formula  functional  remark  formation energy [eV/atom]
non-crystalline SiO2-doped Bi2O3 (21.4 mol% SiO2)  ML-r2SCAN+rVV10  a learned potential made the glass  -1.54
non-crystalline Ti0.74Te0.26O2  ML-r2SCAN+rVV10  a learned potential made the glass  -2.71
amorphous Si60La40 oxynitride with 20% N  ML-r2SCAN+rVV10  a learned potential made the glass  -2.93
non-crystalline Te51Se49  ML-r2SCAN+rVV10  a learned potential made the glass  0.10
non-crystalline Al2O3/ZrO2-doped HfO2 (17 mol% Al2O3 and 4.7 mol% ZrO2)  ML-r2SCAN+rVV10  a learned potential made the glass  -3.60
non-crystalline Al2O3-SiO2-GeO2-SrO (28.2 mol% GeO2, 22.7 mol% Al2O3 and 11 mol% SrO, balance SiO2)  ML-r2SCAN+rVV10  a learned potential made the glass  -2.77
non-crystalline Te50Zr32Se18  ML-r2SCAN+rVV10  a learned potential made the glass  -0.73
non-crystalline Si0.62Nb0.38OxNy (N/(N+O) = 0.62)  ML-r2SCAN+rVV10  a learned potential made the glass  -1.72
non-crystalline Te49S27Ge24  ML-r2SCAN+rVV10  a learned potential made the glass  -0.07
non-crystalline SrO-WO3-In2O3-SiO2 (24.6 mol% WO3, 11.7 mol% In2O3 and 11.2 mol% SiO2, balance SrO)  ML-r2SCAN+rVV10  a learned potential made the glass  -2.72
non-crystalline Si0.74N0.26 (ρ = 2.661 g/cm³)  ML-r2SCAN+rVV10  a learned potential made the glass  -0.27
non-crystalline Al0.59Si0.41OxNy (N/(N+O) = 0.37)  ML-r2SCAN+rVV10  a learned potential made the glass  -2.34
non-crystalline Ga2O3/Y2O3-doped Li2O (13 mol% Ga2O3 and 11 mol% Y2O3)  ML-r2SCAN+rVV10  a learned potential made the glass  -2.42
non-crystalline ZrO2-ZnO-Al2O3 (33 mol% ZnO and 3.1 mol% Al2O3, balance ZrO2)  ML-r2SCAN+rVV10  a learned potential made the glass  -3.13
amorphous Hf47Al19Si18La16 oxide  ML-r2SCAN+rVV10  a learned potential made the glass  -3.52
amorphous Al79N21 oxynitride with 64% N  ML-r2SCAN+rVV10  a learned potential made the glass  -1.77
amorphous Cu76P14Mo10 oxide  ML-r2SCAN+rVV10  a learned potential made the glass  -1.61
amorphous Ge47Cu37Y9Si7 oxynitride with 5% N  ML-r2SCAN+rVV10  a learned potential made the glass  -1.84
non-crystalline Te49Ge37Se14  ML-r2SCAN+rVV10  a learned potential made the glass  0.01
non-crystalline Ta47Si34Se19  ML-r2SCAN+rVV10  a learned potential made the glass  -0.35
non-crystalline As56S24Ge20  ML-r2SCAN+rVV10  a learned potential made the glass  0.00
non-crystalline Co55B35Si10  ML-r²SCAN  a learned potential made the glass  -0.09
amorphous Zr48Y26Al26 oxide  ML-r2SCAN+rVV10  a learned potential made the glass  -3.63
a-Co50B29Pd16P5  ML-r²SCAN  a learned potential made the glass  -0.03
non-crystalline Al2O3/B2O3-doped SiO2 (12 mol% Al2O3 and 8.4 mol% B2O3)  ML-r2SCAN+rVV10  a learned potential made the glass  -2.93
non-crystalline H0.42Si0.3N0.28 (ρ = 1.779 g/cm³)  ML-r2SCAN+rVV10  a learned potential made the glass  -0.55
non-crystalline Te49Sb20Se18Ge13  ML-r2SCAN+rVV10  a learned potential made the glass  -0.02
amorphous Sn62Zn17Se13In8 oxide  ML-r2SCAN+rVV10  a learned potential made the glass  -1.69
amorphous Hf69La19H12 oxide  ML-r2SCAN+rVV10  a learned potential made the glass  -3.63
non-crystalline Al2O3-Y2O3-Ta2O5-SrO (29.7 mol% Y2O3, 19.8 mol% SrO and 18.9 mol% Ta2O5, balance Al2O3)  ML-r2SCAN+rVV10  a learned potential made the glass  -3.43
non-crystalline Te92Ge8  ML-r2SCAN+rVV10  a learned potential made the glass  0.12
non-crystalline Al2O3-TiO2-ZnO (34.2 mol% Al2O3 and 14.8 mol% ZnO, balance TiO2)  ML-r2SCAN+rVV10  a learned potential made the glass  -3.12